Machine-learning estimates, not calculations

ML-estimated HSE06 predicts that a complex of a Sn substitutional on Ge and a Ta substitutional on Ge in alpha-quartz GeO₂ has a binding energy (positive if they attract) (Sn_Ge(0) + Ta_Ge(+1) → Sn_Ge–Ta_Ge(+1)) of 0.03 eV.

surrogate HSE06 gives a complex of interstitial Cu and interstitial K in bixbyite In₂O₃ a binding energy (positive if they attract) (Cu_i(+2) + K_i(+1) → Cu_i–K_i(+3)) of -0.57 eV.

ML-predicted HSE06 predicts that a complex of a Ge substitutional on Si and a Hf substitutional on C in zinc-blende SiC has a binding energy (positive if they attract) (between neutral defects) of 0.07 eV.

surrogate HSE06 gives a complex of an As substitutional on Ga and a Ge substitutional on Ga in β-Ga₂O₃ in C2/m a binding energy (positive if they attract) (As_Ga(0) + Ge_Ga(+1) → As_Ga–Ge_Ga(+1)) of 0.04 eV.